| Crystal | Symmetry | Theory | ρλ product along the best axis [×10⁻¹⁶ Ω m²] |
|---|---|---|---|
| hexagonal Sc5Sn3Zr | P6_3/mcm | ML-r2SCAN meta-GGA | 15.9 |